Learned estimates of DFT results for known or invented materials (not calculations):

Within ML-r2SCAN+rVV10 with HSE06 band edges, F-43m AlAs(100) on I-4 Cu2CdSnS4(001), fit 2 is found to have a VBO (film − the substrate) of 0.4 eV.

Within ML-HSE06, interstitial Mg in Ca7Mg7GeC14O44 in R3m (remark: further charges may be stable) is found to have a donor level (0/+) above Ev of 4.3 eV.